A fitted model's guesses (not calculations):

BaHfAs2O8 (No. 119); ML-DFT-r2SCAN; Debye characteristic temperature from the first moment of the phonon spectrum 733 K
Ba2Ho2O5 (No. 15); ML-DFT-r2SCAN; Debye characteristic temperature from the first moment of the phonon spectrum 467 K
CaAlSnH (P3m1); ML-DFT-r2SCAN; Debye characteristic temperature from the first moment of the phonon spectrum 713 K
Na2CdP2O7 (P21/c); ML-DFT-r2SCAN; Debye characteristic temperature from the first moment of the phonon spectrum 839 K